# Machine-learning estimates for possibly hypothetical materials

Calculations on a dilute solid solution of oxygen in Mg (P6₃/mmc) with ML-DFT (r2SCAN) yield a heat of solution from its element of -3.08 eV.